crystal, functional, remark, hole barrier from the first layer into the second [eV]
junction between Ge0.9375Si0.0625 and Si0.65625Ge0.34375 on Ge(001), ML-HSE06 + spin-orbit coupling, this method failed a lab check, 0.32